ML-r2SCAN+rVV10 gives monolayer WSe2 on Fe(100) a unrelaxed work of separation of 1.0 J/m².

ML-r2SCAN+rVV10 predicts that a Zr (0001) contact to ML α-In$_{2}$Se$_{3}$ (tetrahedral In down) has a unrelaxed work of separation of 5.8 J/m².

ML-r2SCAN+rVV10 predicts that an IrO$_{2}$ (110) contact to ML BiOI has a unrelaxed work of separation of 0.7 J/m².

ML-r2SCAN+rVV10 gives a TiTe$_{2}$ contact to ML MoSSe (S side down) a unrelaxed work of separation of 0.3 J/m².

ML-r2SCAN+rVV10 gives a Ru (0001) contact to ML GeSe a unrelaxed work of separation of 2.5 J/m².

ML-r2SCAN+rVV10 predicts that an Au (110) contact to ML PtS$_{2}$ has a unrelaxed work of separation of 0.9 J/m².

ML-r2SCAN+rVV10 gives monolayer BiOI on graphite a unrelaxed work of separation of 0.3 J/m².

ML-r2SCAN+rVV10 gives an AuAl$_{2}$ (111) contact to ML ZrS$_{2}$ a unrelaxed work of separation of 1.0 J/m².

ML-r2SCAN+rVV10 predicts that a Pd (100) contact to ML WSi$_{2}$N$_{4}$ has a unrelaxed work of separation of 0.7 J/m².

ML-r2SCAN+rVV10 predicts that a MoSi$_{2}$ (110) contact to ML GeS has a unrelaxed work of separation of 1.4 J/m².

ML-r2SCAN+rVV10 predicts that monolayer GaS on Al(110) has a unrelaxed work of separation of 0.3 J/m².

ML-r2SCAN+rVV10 predicts that monolayer InSe on Cu(110) has a unrelaxed work of separation of 0.9 J/m².

ML-r2SCAN+rVV10 predicts that a Ti$_{2}$CCl$_{2}$ contact to ML ZrS$_{3}$ has a unrelaxed work of separation of 0.3 J/m².

ML-r2SCAN+rVV10 gives a RhTe$_{2}$ contact to ML WSe$_{2}$ a unrelaxed work of separation of 0.3 J/m².

ML-r2SCAN+rVV10 predicts that a Td-MoTe$_{2}$ contact to ML Sb$_{2}$Te$_{3}$ has a unrelaxed work of separation of 0.3 J/m².

ML-r2SCAN+rVV10 gives a Pb (110) contact to ML MoTe$_{2}$ a unrelaxed work of separation of 0.4 J/m².

ML-r2SCAN+rVV10 gives a HfSiS contact to ML BiOCl a unrelaxed work of separation of 0.2 J/m².

ML-r2SCAN+rVV10 gives a NbC (100) contact to ML WSe$_{2}$ a unrelaxed work of separation of 0.6 J/m².

ML-r2SCAN+rVV10 predicts that a TiTe$_{2}$ contact to ML ZrNCl has a unrelaxed work of separation of 0.2 J/m².

ML-r2SCAN+rVV10 gives a TiC (100) contact to ML BiOI a unrelaxed work of separation of 0.3 J/m².

ML-r2SCAN+rVV10 predicts that a VN (100) contact to ML GaTe has a unrelaxed work of separation of 0.4 J/m².

ML-r2SCAN+rVV10 predicts that a Hf (0001) contact to ML MoSSe (Se side down) has a unrelaxed work of separation of 2.1 J/m².

ML-r2SCAN+rVV10 predicts that an Al (100) contact to ML PtS$_{2}$ has a unrelaxed work of separation of 0.8 J/m².

ML-r2SCAN+rVV10 gives a VTe$_{2}$ contact to ML HfSe$_{2}$ a unrelaxed work of separation of 0.3 J/m².